Approximate values from a learned model for materials that may not exist:

| Compound | Symmetry | Case | Theory | Result |
|---|---|---|---|---|
| Ce9Y12In3P3N10 | Pm-3m | In and Ce on each other's sites, charge: 0 | ML-r2SCAN+rVV10 | E_f (close antisite pair) 3.21 eV |
| Cr₄W₅V | P4/mmm, tetragonal | - | ML-r²SCAN | G 130 GPa |